Estimated by a model fitted to DFT

* zircon-type ZrSiO₄, interstitial vanadium diffusion, doubly positive: estimated HSE06 hybrid DFT migration barrier 0.95 eV
* α-Al₂O₃, Nb atom occupying an Al lattice site complexed with the O vacancy: estimated HSE06 hybrid DFT binding energy for Nb_Al× + V_O× -> (Nb_Al-V_O)× (positive means attraction) 1.34 eV
* wurtzite AlN in P63mc, interstitial Mn next to interstitial N: ML-estimated HSE06 hybrid DFT (remark: shallow levels aren't counted) trap level Et − Ev (+/0) 2.73 eV
* 4H-SiC in P63mc, Ca on C's site next to Ca on Si's site: surrogate HSE06 hybrid DFT binding energy for Ca_C× + Ca_Si′′ -> (Ca_C-Ca_Si)′′ (positive means attraction) 1.73 eV
* HfO₂ in Pca2₁, orthorhombic, Nb atom occupying a Hf lattice site complexed with an Y atom occupying a Hf lattice site: ML-estimated HSE06 hybrid DFT (remark: shallow levels aren't counted) trap level Et − Ev (0/-) 4 eV
* Ge, Ca on a lattice site complexed with an interstitial H atom: ML-estimated HSE06 hybrid DFT binding energy for neutral defects (positive means attraction) 1.43 eV
* diamond (C), As on a lattice site complexed with an interstitial Na atom: ML-HSE06 hybrid DFT binding energy for neutral defects (positive means attraction) 1.62 eV
* fluorite-type CoSi₂, diffusion of the Nb_Si-V_Si complex: ML-r2SCAN meta-GGA migration barrier 2.02 eV